Approximate values: calculated results with some random noise added.

In the approximate HSE06 description of Ga- or In-site Al at the In0.25Ga0.75N-on-GaN(0001) interface (2D concentration of 2.85×10¹⁴ atoms per cm²), the partitioning energy (bulk In0.25Ga0.75N minus bulk GaN) is about -0.10 eV.
Density functional theory with approximate HSE06 puts the partitioning energy (bulk AlAs minus bulk GaAs) for Al- or Ga-site Mg at the AlAs-on-GaAs(001) interface (2D concentration of 1.56×10¹⁴ atoms per cm²) at 0.21 eV.
With the approximate r²SCAN functional, the partitioning energy (bulk AlAs minus bulk GaAs) for P replacing As at the interface between AlAs and the GaAs(001) substrate (2D concentration of 1.56×10¹⁴ atoms per cm²) works out to about -0.06 eV.
If approximate HSE06 is used for Ga substituting for Ge or Si at the Si0.75Ge0.25/Si(001) heterointerface (2D concentration of 1.69×10¹⁴ atoms per cm²) (remark: the alloy is an ordered stand-in), the resulting impurity energy in bulk Si0.75Ge0.25 relative to bulk silicon is about -0.13 eV.
What does approximate HSE06 give for the partitioning energy (bulk Ge minus bulk Si) of Pb substituting for Ge or Si at the Ge/Si(111) heterointerface (2D concentration of 1.95×10¹⁴ atoms per cm²)? 0.07 eV.
Next is silicon incorporated on aluminum, gallium or indium sites at the interface between In0.5Al0.5As and the In0.5Ga0.5As(001) substrate (2D concentration of 1.44×10¹⁴ atoms per cm²), where approximate r²SCAN puts the partitioning energy (bulk In0.5Al0.5As minus bulk In0.5Ga0.5As) at about 0.26 eV.
The approximate r²SCAN functional places the impurity energy in bulk Si0.5Ge0.5 relative to bulk silicon for Br as an interstitial at the interface of Si0.5Ge0.5 on Si(111) (1.95×10¹⁴ per cm²) (remark: another sort of site lies lower; the alloy is an ordered stand-in) at about -0.4 eV.
Density functional theory with approximate r²SCAN puts the energy of transfer from bulk Si0.25Ge0.75 to bulk germanium for the Ge/Si0.25Ge0.75(001) heterojunction with an interfacial Ge or Si atom replaced by Sb (2D concentration of 1.59×10¹⁴ atoms per cm²) (remark: the alloy is an ordered stand-in) at 0.14 eV.
